Surrogate-model predictions

1. Cmcm TiSi2(021) on F-43m ZnS(110): estimated r2SCAN+rVV10 (remark: this method failed a lab check: work of separation) separation work 0.9 J/m²
2. Fm-3m LaH<sub>2</sub> (111) on an Im-3m Nb (110) substrate: estimated r2SCAN+rVV10 separation work 2.1 J/m²
3. P6<sub>3</sub>/mmc Ti (0001) on a P4<sub>2</sub>/mnm IrO<sub>2</sub> (101) substrate: estimated r2SCAN+rVV10 separation work 7 J/m²
4. Fd-3m Bi2Ir2O7(100) on Pnma Ca2Si(001): estimated r2SCAN+rVV10 (remark: this method failed a lab check: work of separation) separation work 2.8 J/m²
5. Pnma Pd3B(001) on R-3m Ti5Al2C3(0001): estimated r2SCAN+rVV10 separation work 4.4 J/m²
6. Pm-3m TbMg(100) on Pna21 MgGeN2(100): estimated r2SCAN+rVV10 (remark: this method failed a lab check: work of separation) separation work 2.8 J/m²
7. P6<sub>3</sub>/mmc C (0001) on a C2/m NbSb<sub>2</sub> (20-1) substrate: estimated r2SCAN+rVV10 separation work 0.4 J/m²
8. I4/mmm NbPd<sub>3</sub> (101) on a Fm-3m LiI (111) substrate: estimated r2SCAN+rVV10 (remark: this method failed a lab check: work of separation) separation work 1 J/m²
9. P6<sub>3</sub>/mmc CrSb (0001) on a P6<sub>3</sub>/mcm Ti<sub>5</sub>Si<sub>3</sub> (10-11) substrate: estimated r2SCAN+rVV10 separation work 3 J/m²
10. I41/amd HfSiO4(101) on I-42m Cu2WS4(001): estimated r2SCAN+rVV10 separation work 0.4 J/m²
11. P6<sub>3</sub>/mmc PdTe (10-11) on a R-3 Mo<sub>3</sub>Te<sub>4</sub> (01-12) substrate: estimated r2SCAN+rVV10 separation work 0.6 J/m²
12. I-43d Y<sub>2</sub>C<sub>3</sub> (100) on a R32 Ni<sub>3</sub>S<sub>2</sub> (10-11) substrate: estimated r2SCAN+rVV10 separation work 2.2 J/m²
13. P63/mmc Os(0001) on R-3m RbSmO2(10-14): estimated r2SCAN+rVV10 (remark: this method failed a lab check: work of separation) separation work 1.2 J/m²
14. Pm-3m SrZrO<sub>3</sub> (100) on a C2/c Ba<sub>2</sub>ZnO<sub>3</sub> (001) substrate: estimated r2SCAN+rVV10 separation work 1.6 J/m²
15. P6/mmm LaGa2(0001) on Fm-3m LiBr(110): estimated r2SCAN+rVV10 (remark: this method failed a lab check: work of separation) separation work 0.8 J/m²
16. Pm-3m ThTe (111) on a P6<sub>2</sub>22 NbSi<sub>2</sub> (10-10) substrate: estimated r2SCAN+rVV10 separation work 3 J/m²
17. P-3m1 Sc<sub>2</sub>C (0001) on an I4/mcm Ta<sub>5</sub>Si<sub>3</sub> (110) substrate: estimated r2SCAN+rVV10 separation work 3 J/m²
18. Pm-3m Ba<sub>3</sub>SnO (111) on an Im-3m W (110) substrate: estimated r2SCAN+rVV10 separation work 2.2 J/m²
19. R-3m HgIn (11-20) on a P6/mmm TiB<sub>2</sub> (10-12) substrate: estimated r2SCAN+rVV10 separation work 2.2 J/m²
20. P4/nmm PrOCl (001) on a F-43m CdTe (100) substrate: estimated r2SCAN+rVV10 separation work 0.2 J/m²
21. Fm-3m Ir (110) on a Fddd BaAu<sub>2</sub>P<sub>4</sub> (001) substrate: estimated r2SCAN+rVV10 (remark: this method failed a lab check: work of separation) separation work 3.7 J/m²
22. P4/mmm Ba<sub>2</sub>Nb<sub>5</sub>O<sub>9</sub> (001) on a P2<sub>1</sub>/c NdSe<sub>2</sub> (100) substrate: estimated r2SCAN+rVV10 (remark: this method failed a lab check: work of separation) separation work 1.4 J/m²
23. P6<sub>3</sub>/mmc Pt<sub>2</sub>B (0001) on a Fm-3m MgO (100) substrate: estimated r2SCAN+rVV10 (remark: this method failed a lab check: work of separation) separation work 1.1 J/m²
24. P63/mcm Zr5Ge3(10-10) on I4/mcm Mo5Si3(110): estimated r2SCAN+rVV10 separation work 3.9 J/m²